Task: estimate the ML-r2SCAN result for CoGe<sub>2</sub>Pd<sub>9</sub> (P4/mmm).
Answer: interband ε<sub>2</sub> at 2 eV 28.7

Task: estimate the ML-r2SCAN result for LuZr3Tl3Zn4Ni4 (Pnma).
Answer: interband ε<sub>2</sub> at 2 eV 24.7

Task: estimate the ML-r2SCAN result for H<sub>2</sub>PPd<sub>6</sub> (Pmma).
Answer: interband ε<sub>2</sub> at 2 eV 15.9

Q: What does ML-r2SCAN give for Sr2HGa (Pmm2)?
A: The interband ε<sub>2</sub> at 2 eV is 8.4.

Q: What does ML-r2SCAN give for AuCu<sub>7</sub>Fe<sub>24</sub>Zn<sub>2</sub>Zr<sub>14</sub> (C2)?
A: The interband ε<sub>2</sub> at 2 eV is 23.1.

Q: What does ML-r2SCAN give for Ba<sub>2</sub>Ga<sub>6</sub>PdRh (Immm)?
A: The interband ε<sub>2</sub> at 2 eV is 24.0.

Q: What does ML-r2SCAN give for RhPd6Te (Imm2)?
A: The interband ε<sub>2</sub> at 2 eV is 22.4.

Task: estimate the ML-r2SCAN result for Sc3Al8Cr4Ga16Fe8 (I4/mmm).
Answer: interband ε<sub>2</sub> at 2 eV 23.1

Q: What does ML-r2SCAN give for BaCoPd<sub>10</sub>Sc<sub>4</sub>Zr<sub>4</sub> (Pmm2)?
A: The interband ε<sub>2</sub> at 2 eV is 14.7.

Q: What does ML-r2SCAN give for Cu<sub>2</sub>Ge<sub>6</sub>Mg<sub>7</sub>SnY<sub>4</sub> (P3m1)?
A: The interband ε<sub>2</sub> at 2 eV is 21.9.

Q: What does ML-r2SCAN give for Sc6FeAl2 (P-62m)?
A: The interband ε<sub>2</sub> at 2 eV is 13.3.

Task: estimate the ML-r2SCAN result for Ge<sub>3</sub>Pt<sub>2</sub>Rh (F-43m).
Answer: interband ε<sub>2</sub> at 2 eV 19.1

Task: estimate the ML-r2SCAN result for Ni<sub>8</sub>PtZn<sub>2</sub> (C2/m).
Answer: interband ε<sub>2</sub> at 2 eV 20.1

Q: What does ML-r²SCAN+rVV10 give for CoSb<sub>2</sub>Sc<sub>6</sub> (P-62m)?
A: The interband ε<sub>2</sub> at 2 eV is 13.0.

Q: What does ML-r2SCAN give for Mn3Ni4Ge (P4/mmm)?
A: The interband ε<sub>2</sub> at 2 eV is 16.3.

Task: estimate the ML-r2SCAN result for GePt<sub>2</sub>Sn (Pmn2<sub>1</sub>).
Answer: interband ε<sub>2</sub> at 2 eV 22.1

Q: What does ML-r2SCAN give for CaIr4In2Sn4 (I-42m)?
A: The interband ε<sub>2</sub> at 2 eV is 15.2.

Q: What does ML-r2SCAN give for Ba3Pt7Sn2 (R-3m)?
A: The interband ε<sub>2</sub> at 2 eV is 16.4.

Q: What does ML-r2SCAN give for GaPd<sub>7</sub>Sb<sub>8</sub>Sr<sub>6</sub> (P4/mmm)?
A: The interband ε<sub>2</sub> at 2 eV is 8.3.

Task: estimate the ML-r2SCAN result for Ag<sub>2</sub>Ge<sub>2</sub>LaSc (P3m1).
Answer: interband ε<sub>2</sub> at 2 eV 24.6

Q: What does ML-r2SCAN give for In<sub>2</sub>Pd<sub>3</sub>Zr (Fmm2)?
A: The interband ε<sub>2</sub> at 2 eV is 19.7.

Task: estimate the ML-r2SCAN result for CuRhTi<sub>2</sub> (Fm-3m).
Answer: interband ε<sub>2</sub> at 2 eV 10.1

Q: What does ML-r2SCAN give for Y2ON (C2/c)?
A: The interband ε<sub>2</sub> at 2 eV is 0.484.

Q: What does ML-r²SCAN+rVV10 give for CuPrSeTa<sub>2</sub>Te<sub>8</sub> (P3m1)?
A: The interband ε<sub>2</sub> at 2 eV is 11.3.